Estimated by a model fitted to DFT

With estimated r²SCAN+rVV10, we obtain for Fm-3m Ag(100) on Pm-3m RuAl(111) a work of separation of 2.72 J m⁻².

With estimated r²SCAN+rVV10, we obtain for a film of orthorhombic AuSn$_4$(110) on rhombohedral Ba$_2$NF(01$\bar{1}$2) (remark: this method failed a lab check: work of separation) a work of separation of 1.38 J m⁻².

Calculations on a film of cubic LaMg$_3$(100) on cubic ScSb(100) with estimated r²SCAN+rVV10 yield a work of separation of 1.34 J m⁻².

With estimated r²SCAN+rVV10, we obtain for a film of cubic Ac(110) on orthorhombic AlInN$_2$(100) [wurtzite (11-20)] (remark: this method failed a lab check: work of separation) a work of separation of 2.34 J m⁻².

With estimated r²SCAN+rVV10, we obtain for I-43d Cu15Si4(100) on Fm-3m YN(100) (remark: this method failed a lab check: work of separation) a work of separation of 1.94 J m⁻².

Calculations on a film of monoclinic NbSe$_3$(10$\bar{1}$) on hexagonal Be(0001) with estimated r²SCAN+rVV10 yield a work of separation of 0.3 J m⁻².

Calculations on a film of orthorhombic AuSn$_4$(010) on cubic MgPd(110) with estimated r²SCAN+rVV10 yield a work of separation of 1.59 J m⁻².

Calculations on a film of cubic Co$_2$MnGa(110) on rhombohedral CaSnO$_3$(01$\bar{1}$2) with estimated r²SCAN+rVV10 (remark: this method failed a lab check: work of separation) yield a work of separation of 1.83 J m⁻².

With estimated r²SCAN+rVV10, we obtain for a film of cubic CdF$_2$(111) on hexagonal Na$_3$P(10$\bar{1}$0) a work of separation of 0.92 J m⁻².

With estimated r²SCAN+rVV10, we obtain for a film of tetragonal ZrH$_2$(101) on orthorhombic SrHfO$_3$(010) (remark: this method failed a lab check: work of separation) a work of separation of 1.36 J m⁻².

Calculations on the NbO(110)/La(001) interface with estimated r²SCAN+rVV10 (remark: this method has passed no lab check, and failed one on pairs that react) yield a work of separation of 3.03 J m⁻².

With estimated r²SCAN+rVV10, we obtain for a film of hexagonal Zr$_5$Si$_3$(10$\bar{1}$0) on cubic Pt(110) a work of separation of 5.9 J m⁻².

With estimated r²SCAN+rVV10, we obtain for Fd-3m Si(111) on Fm-3m Li3Sb(100) a work of separation of 1.85 J m⁻².

With estimated r²SCAN+rVV10, we obtain for a film of tetragonal W$_5$Si$_3$(101) on orthorhombic CrB$_4$(001) a work of separation of 4.82 J m⁻².

With estimated r²SCAN+rVV10, we obtain for a film of cubic Co$_2$MnSi(110) on tetragonal FePt(101) a work of separation of 3.96 J m⁻².

Calculations on a film of hexagonal Ru(0001) on tetragonal Ti$_2$N(210) with estimated r²SCAN+rVV10 yield a work of separation of 4.72 J m⁻².